ML-r2SCAN+rVV10 gives Ir(100)/GaS monolayer an unrelaxed separation energy per unit area of 1.44 J m⁻².
ML-r²SCAN gives a (01$\bar{1}$8)-oriented Y$_{6}$C$_{3}$S$_{2}$O surface (space group R3m, No. 160) a work function of 3.06 eV.
ML-r2SCAN+rVV10 gives a (010)-oriented Ba$_{2}$PbTe$_{3}$ surface (space group Immm, No. 71) a surface energy per unit area of 0.36 J m⁻².
ML-r2SCAN with HSE06 band edges gives an interstitial H atom (H$_{i}$) in BaSi$_{7}$P$_{10}$ (space group P1, No. 1) (in the growth that favours it most) (remark: further charges may be stable) a defect formation energy with E$_{F}$ halfway between the VBM and CBM of 0.58 eV.